Properties predicted by machine learning.

interface of Sr₀.₅Ba₀.₅HfO₃ with KTaO₃, (001) orientation, at the in-plane lattice constant of Sr₀.₅Ca₀.₅ZrO₃ / an ML model of a dielectric-dependent hybrid + spin-orbit coupling (remark: this method failed a lab check) / hole barrier from Ba₀.₅Sr₀.₅HfO₃ into KTaO₃ -0.37 eV
interface of β-Ga₀.₅Al₁.₅O₃ with β-Ga₁.₇₅In₀.₂₅O₃, (2̄01) orientation, at the in-plane lattice constant of β-Al₀.₇₅In₀.₂₅GaO₃ / an ML model of a dielectric-dependent hybrid + spin-orbit coupling (remark: this method failed a lab check) / hole barrier from β-Al₁.₅Ga₀.₅O₃ into β-In₀.₂₅Ga₁.₇₅O₃ -0.50 eV
interface of Y₀.₅La₀.₅ScO₃ with K₀.₅Na₀.₅Nb₀.₅Sb₀.₅O₃, (001) orientation, at the in-plane lattice constant of K₀.₅Ag₀.₅NbO₃ / an ML model of a dielectric-dependent hybrid + spin-orbit coupling (remark: this method failed a lab check) / hole barrier from La₀.₅Y₀.₅ScO₃ into K₀.₅Na₀.₅Nb₀.₅Sb₀.₅O₃ 0.34 eV
BiScO3/NaNb0.75Sb0.25O3 on KTaO3(001) / an ML model of a dielectric-dependent hybrid + spin-orbit coupling (remark: this method failed a lab check) / hole barrier from BiScO₃ into NaNb₀.₇₅Sb₀.₂₅O₃ 0.83 eV
interface of SrHfO₃ with NaSbO₃, (001) orientation, at the in-plane lattice constant of SrTiO₃ / an ML model of a dielectric-dependent hybrid + spin-orbit coupling (remark: this method failed a lab check) / hole barrier from SrHfO₃ into NaSbO₃ 0.44 eV
BaSnO3/KNbO3 on SrTiO3(001) / an ML model of a dielectric-dependent hybrid + spin-orbit coupling (remark: this method failed a lab check) / hole barrier from BaSnO₃ into KNbO₃ -0.42 eV
BaHf0.75Ti0.25O3/La0.5Y0.5ScO3 on BaSnO3(001) / an ML model of a dielectric-dependent hybrid + spin-orbit coupling (remark: this method failed a lab check) / hole barrier from BaHf₀.₇₅Ti₀.₂₅O₃ into La₀.₅Y₀.₅ScO₃ -0.14 eV
NaTa0.25Sb0.75O3/CaHfO3 on Ba0.5Pb0.5TiO3(001) / an ML model of a dielectric-dependent hybrid + spin-orbit coupling (remark: this method failed a lab check) / hole barrier from NaTa₀.₂₅Sb₀.₇₅O₃ into CaHfO₃ -0.28 eV
interface of La₀.₅Bi₀.₅Ga₀.₅In₀.₅O₃ with AgNb₀.₇₅Ta₀.₂₅O₃, (001) orientation, at the in-plane lattice constant of K₀.₅Na₀.₅NbO₃ / an ML model of a dielectric-dependent hybrid + spin-orbit coupling (remark: this method failed a lab check) / hole barrier from La₀.₅Bi₀.₅Ga₀.₅In₀.₅O₃ into AgTa₀.₂₅Nb₀.₇₅O₃ -0.01 eV
interface of β-Al₁.₅In₀.₂₅Ga₀.₂₅O₃ with β-In₀.₂₅Al₀.₇₅GaO₃, (001) orientation, at the in-plane lattice constant of β-AlGaO₃ / an ML model of a dielectric-dependent hybrid + spin-orbit coupling (remark: this method failed a lab check) / hole barrier from β-Al₁.₅In₀.₂₅Ga₀.₂₅O₃ into β-Al₀.₇₅In₀.₂₅GaO₃ -0.27 eV
KNbO3/YInO3 on YInO3(001) / an ML model of a dielectric-dependent hybrid + spin-orbit coupling (remark: this method failed a lab check) / hole barrier from KNbO₃ into YInO₃ 0.08 eV
interface of Pb₀.₅Ca₀.₅HfO₃ with KTaO₃, (001) orientation, at the in-plane lattice constant of CaSnO₃ / an ML model of a dielectric-dependent hybrid + spin-orbit coupling (remark: this method failed a lab check) / hole barrier from Ca₀.₅Pb₀.₅HfO₃ into KTaO₃ 1.25 eV
interface of β-In₀.₅Al₀.₅GaO₃ with β-Al₁.₅In₀.₂₅Ga₀.₂₅O₃, (2̄01) orientation, at the in-plane lattice constant of β-Ga₂O₃ / an ML model of a dielectric-dependent hybrid + spin-orbit coupling (remark: this method failed a lab check) / hole barrier from β-Al₀.₅In₀.₅GaO₃ into β-Al₁.₅In₀.₂₅Ga₀.₂₅O₃ 0.61 eV
interface of β-Ga₀.₇₅Al₁.₂₅O₃ with β-Sc₂O₃, (001) orientation, at the in-plane lattice constant of β-AlGaO₃ / an ML model of a dielectric-dependent hybrid + spin-orbit coupling (remark: this method failed a lab check) / hole barrier from β-Al₁.₂₅Ga₀.₇₅O₃ into β-Sc₂O₃ -0.31 eV
K0.5Ag0.5TaO3/AgNbO3 on AgTaO3(001) / an ML model of a dielectric-dependent hybrid + spin-orbit coupling (remark: this method failed a lab check) / hole barrier from K₀.₅Ag₀.₅TaO₃ into AgNbO₃ -0.61 eV
CaTi0.5Ge0.5O3/LaAlO3 on BiAl0.75Sc0.25O3(001) / an ML model of a dielectric-dependent hybrid + spin-orbit coupling (remark: this method failed a lab check) / hole barrier from CaTi₀.₅Ge₀.₅O₃ into LaAlO₃ -0.22 eV
interface of β-Al₁.₅In₀.₂₅Ga₀.₂₅O₃ with β-Ga₁.₂₅Al₀.₇₅O₃, (2̄01) orientation, at the in-plane lattice constant of β-Al₀.₂₅In₀.₂₅Ga₁.₅O₃ / an ML model of a dielectric-dependent hybrid + spin-orbit coupling (remark: this method failed a lab check) / hole barrier from β-Al₁.₅In₀.₂₅Ga₀.₂₅O₃ into β-Al₀.₇₅Ga₁.₂₅O₃ -0.11 eV
interface of KNbO₃ with BaSnO₃, (001) orientation, at the in-plane lattice constant of NaSbO₃ / an ML model of a dielectric-dependent hybrid + spin-orbit coupling (remark: this method failed a lab check) / hole barrier from KNbO₃ into BaSnO₃ 0.43 eV
interface of SrSnO₃ with Ca₀.₅Ba₀.₅TiO₃, (001) orientation, at the in-plane lattice constant of KTaO₃ / an ML model of a dielectric-dependent hybrid + spin-orbit coupling (remark: this method failed a lab check) / hole barrier from SrSnO₃ into Ba₀.₅Ca₀.₅TiO₃ -0.95 eV
PbZr0.5Ti0.5O3/SrSnO3 on GdScO3(001) / an ML model of a dielectric-dependent hybrid + spin-orbit coupling (remark: this method failed a lab check) / hole barrier from PbZr₀.₅Ti₀.₅O₃ into SrSnO₃ 1.65 eV
interface of K₀.₅Ag₀.₅Nb₀.₅Sb₀.₅O₃ with Sr₀.₅Ba₀.₅HfO₃, (001) orientation, at the in-plane lattice constant of Sr₀.₅Pb₀.₅SnO₃ / an ML model of a dielectric-dependent hybrid + spin-orbit coupling (remark: this method failed a lab check) / hole barrier from K₀.₅Ag₀.₅Nb₀.₅Sb₀.₅O₃ into Ba₀.₅Sr₀.₅HfO₃ 0.41 eV
interface of PbZrO₃ with NaSbO₃, (001) orientation, at the in-plane lattice constant of LSAT / an ML model of a dielectric-dependent hybrid + spin-orbit coupling (remark: this method failed a lab check) / hole barrier from PbZrO₃ into NaSbO₃ 1.91 eV
interface of Pb₀.₅Ba₀.₅HfO₃ with KTaO₃, (001) orientation, at the in-plane lattice constant of KTaO₃ / an ML model of a dielectric-dependent hybrid + spin-orbit coupling (remark: this method failed a lab check) / hole barrier from Ba₀.₅Pb₀.₅HfO₃ into KTaO₃ 0.76 eV
interface of SrTi₀.₂₅Hf₀.₇₅O₃ with Ca₀.₅Sr₀.₅ZrO₃, (001) orientation, at the in-plane lattice constant of CaZr₀.₇₅Ti₀.₂₅O₃ / an ML model of a dielectric-dependent hybrid + spin-orbit coupling (remark: this method failed a lab check) / hole barrier from SrHf₀.₇₅Ti₀.₂₅O₃ into Sr₀.₅Ca₀.₅ZrO₃ 0.19 eV
interface of Y₀.₅La₀.₅ScO₃ with NaTaO₃, (001) orientation, at the in-plane lattice constant of AgTaO₃ / an ML model of a dielectric-dependent hybrid + spin-orbit coupling (remark: this method failed a lab check) / hole barrier from La₀.₅Y₀.₅ScO₃ into NaTaO₃ 0.23 eV
interface of YScO₃ with SrTiO₃, (001) orientation, at the in-plane lattice constant of KTaO₃ / an ML model of a dielectric-dependent hybrid + spin-orbit coupling (remark: this method failed a lab check) / hole barrier from YScO₃ into SrTiO₃ -0.33 eV
β-AlIn0.25Ga0.75O3/β-Al1.25In0.25Ga0.5O3 on β-Al1.5In0.25Ga0.25O3(001) / an ML model of a dielectric-dependent hybrid + spin-orbit coupling (remark: this method failed a lab check) / hole barrier from β-AlIn₀.₂₅Ga₀.₇₅O₃ into β-Al₁.₂₅In₀.₂₅Ga₀.₅O₃ 0.08 eV
interface of Ba₀.₅Ca₀.₅Zr₀.₅Hf₀.₅O₃ with LaLu₀.₇₅Al₀.₂₅O₃, (001) orientation, at the in-plane lattice constant of PrScO₃ / an ML model of a dielectric-dependent hybrid + spin-orbit coupling (remark: this method failed a lab check) / hole barrier from Ba₀.₅Ca₀.₅Zr₀.₅Hf₀.₅O₃ into LaAl₀.₂₅Lu₀.₇₅O₃ -1.02 eV
NaNbO3/La0.5Bi0.5Al0.25Sc0.75O3 on La0.5Bi0.5Al0.25In0.75O3(001) / an ML model of a dielectric-dependent hybrid + spin-orbit coupling (remark: this method failed a lab check) / hole barrier from NaNbO₃ into La₀.₅Bi₀.₅Al₀.₂₅Sc₀.₇₅O₃ -0.45 eV
Sr0.5Pb0.5Ti0.75Ge0.25O3/BaTiO3 on KTaO3(001) / an ML model of a dielectric-dependent hybrid + spin-orbit coupling (remark: this method failed a lab check) / hole barrier from Sr₀.₅Pb₀.₅Ti₀.₇₅Ge₀.₂₅O₃ into BaTiO₃ 0.63 eV
CaTi0.75Ge0.25O3/PbSnO3 on LSAT(001) / an ML model of a dielectric-dependent hybrid + spin-orbit coupling (remark: this method failed a lab check) / hole barrier from CaTi₀.₇₅Ge₀.₂₅O₃ into PbSnO₃ -0.75 eV
K0.5Ag0.5NbO3/KNbO3 on LaAl0.5Ga0.5O3(001) / an ML model of a dielectric-dependent hybrid + spin-orbit coupling (remark: this method failed a lab check) / hole barrier from K₀.₅Ag₀.₅NbO₃ into KNbO₃ 0.69 eV